formula & symmetry & method & result \\
\hline
C2/m MgMoO4(110) on Fdd2 Sr3P4(110) & - & ML-r²SCAN+rVV10 with HSE06 band edges & valence offset (film less substrate) -3.90 eV \\
Ga$_{2}$GeTe & P$\bar{1}$, #2 & ML-r²SCANh & static dielectric constant 15.8 \\